{"compound": "Zn₂GeSiN₄", "space_group": "Pmn2₁", "method": "ML-r2SCAN", "isotope-pure κph at T = 300 K, averaged over directions (BTE, r2SCAN) [W/(m·K)]": 61}
{"compound": "CuCNH₂S₂", "space_group": "P2₁2₁2₁", "system": "temperature: 300", "method": "ML-r2SCAN", "isotope-pure κph at T = 300 K, averaged over directions (BTE, r2SCAN) [W/(m·K)]": 1.37}
{"compound": "calcium silicon nitride (CaSiN₂)", "space_group": "P2₁/c", "system": "temperature: 300 K", "method": "ML-r2SCAN", "isotopically pure κph [W/(m·K)]": 4.6}
{"compound": "H₄PbO₄", "space_group": "P-1", "system": "temperature: 300 K", "method": "ML-r2SCAN", "isotopically pure κph [W/(m·K)]": 3.3}
{"compound": "indium monosulfide (InS)", "space_group": "P6₃/mmc", "system": "temperature: 300 K", "method": "ML-r2SCAN+rVV10", "isotopically pure κph [W/(m·K)]": 11.7}
{"compound": "Ga₃InSe₆", "space_group": "Fdd2", "system": "temperature: 300 K", "method": "ML-r2SCAN", "isotopically pure κph [W/(m·K)]": 1.33}
{"compound": "AlCaSr₂O₄F", "space_group": "Fmmm", "method": "ML-r2SCAN", "isotope-pure κph at T = 300 K, averaged over directions (BTE, r2SCAN) [W/(m·K)]": 2.27}
{"compound": "Zr2TeSeS2", "space_group": "P-3m1", "system": "temperature: 300", "method": "ML-r2SCAN+rVV10", "isotope-pure κph at T = 300 K, averaged over directions (BTE, r2SCAN) [W/(m·K)]": 7.1}
{"compound": "BiAgSr₂O₄", "space_group": "P4/mmm", "system": "temperature: 300 K", "method": "ML-r2SCAN", "isotopically pure κph [W/(m·K)]": 4.1}
{"compound": "LiAsTeO6", "space_group": "P-31c", "method": "ML-r2SCAN", "isotope-pure κph at T = 300 K, averaged over directions (BTE, r2SCAN) [W/(m·K)]": 8.8}
{"compound": "Al₄Si₃O₁₂", "space_group": "Pmma", "method": "ML-r2SCAN", "isotope-pure κph at T = 300 K, averaged over directions (BTE, r2SCAN) [W/(m·K)]": 21.4}
{"compound": "PuBiBa₂O₆", "space_group": "C2/m", "system": "temperature: 300 K", "method": "ML-r2SCAN+U", "isotopically pure κph [W/(m·K)]": 1.42}
{"compound": "Ga2TeSeS", "space_group": "P1", "system": "at 300 K", "method": "ML-r2SCAN", "isotopically pure κph [W/(m·K)]": 4.8}
{"compound": "Sr₃Ra₂Ba₃O₈", "space_group": "P1", "method": "ML-r2SCAN", "isotope-pure κph at T = 300 K, averaged over directions (BTE, r2SCAN) [W/(m·K)]": 1.50}
{"compound": "AlCaSr₂O₄H", "space_group": "Fmmm", "system": "temperature: 300 K", "method": "ML-r2SCAN", "isotopically pure κph [W/(m·K)]": 2.68}
{"compound": "Sr3AsCl3", "space_group": "Aea2", "system": "at 300 K", "method": "ML-r2SCAN+rVV10", "isotopically pure κph [W/(m·K)]": 1.41}
{"compound": "YAgGeTe3", "space_group": "P21/m", "system": "at 300 K", "method": "ML-r2SCAN+rVV10", "isotopically pure κph [W/(m·K)]": 0.84}
{"compound": "AlLi₂B₂As₃", "space_group": "P6₃mc", "system": "temperature: 300", "method": "ML-r2SCAN", "isotope-pure κph at T = 300 K, averaged over directions (BTE, r2SCAN) [W/(m·K)]": 12.7}
{"compound": "CdAsI", "space_group": "I2₁2₁2₁", "system": "temperature: 300", "method": "ML-r2SCAN", "isotope-pure κph at T = 300 K, averaged over directions (BTE, r2SCAN) [W/(m·K)]": 0.86}
{"compound": "Mg₅Ge₂N₆", "space_group": "C2/m", "method": "ML-r2SCAN", "isotope-pure κph at T = 300 K, averaged over directions (BTE, r2SCAN) [W/(m·K)]": 5.5}
{"compound": "AgAcSr₂F₈", "space_group": "I4/mmm", "method": "ML-r2SCAN", "isotope-pure κph at T = 300 K, averaged over directions (BTE, r2SCAN) [W/(m·K)]": 2.60}
{"compound": "WGd₆O₁₂", "space_group": "R-3", "system": "temperature: 300", "method": "ML-r2SCAN", "isotope-pure κph at T = 300 K, averaged over directions (BTE, r2SCAN) [W/(m·K)]": 4.2}
{"compound": "GaLiGeTe₄", "space_group": "I-4", "system": "temperature: 300 K", "method": "ML-r2SCAN+rVV10", "isotopically pure κph [W/(m·K)]": 2.84}
{"compound": "TaK₂SbO₆", "space_group": "Fm-3m", "system": "temperature: 300", "method": "ML-r2SCAN", "isotope-pure κph at T = 300 K, averaged over directions (BTE, r2SCAN) [W/(m·K)]": 17.2}